Estimates, from a fitted model

Columns: ML-estimated thermal conductivity k [W/(m K)]; ML-estimated bulk modulus [GPa]
Al<sub>5</sub>Bi<sub>3</sub>S<sub>12</sub> is 1.3 33.2
Ga0.9Mo0.1 [Fd-3m] is 14 77
LaBe<sub>3</sub>P<sub>3</sub> is 6.4 88
AlKTe<sub>2</sub> [R-3m, no. 166] is 1.2 20.0
Ba<sub>0.15</sub>Ca<sub>0.85</sub>O is 5.3 105
BiAgRb<sub>2</sub>Br<sub>6</sub> is 0.37 23.4
Cl<sub>3</sub>Cs<sub>3</sub>F<sub>6</sub>In<sub>2</sub> is 1.2 21.8
SnBa<sub>2</sub>H<sub>8</sub>O<sub>8</sub> [P2<sub>1</sub>/c, no. 14] is 1.1 38.8
Sr2HfRuF12 is 1.1 57
Au2S3 is 3.1 30.5
BiKTe<sub>2</sub> is 0.78 28.4
Zr<sub>0.65</sub>Tl<sub>0.35</sub>MnSb is 5.4 60
NdSbSe<sub>2</sub>O is 1.5 61
Mg0.1Al0.9 is 90 69
Cd<sub>2</sub>Ag<sub>12</sub>Ca<sub>2</sub>P<sub>2</sub>O<sub>15</sub> is 0.8 90
Rb3Sb2Cl9 is 0.50 14.7
Bi<sub>0.2</sub>Gd<sub>0.8</sub>FeO<sub>2.982</sub> is 3.0 173
CrSn<sub>0.85</sub>Ge<sub>0.15</sub>Te<sub>3</sub> is 1.0 34.6
BiAsTeSe<sub>2</sub> is 0.67 44.8
Zr6Sn5Se2 is 5.9 106
Sc3InO6 is 9 183
CuCr<sub>0.96</sub>Sn<sub>1.04</sub>S<sub>4</sub> is 1.3 78
BeBaSb<sub>2</sub> is 2.1 44.0
Zr5B6 is 47 188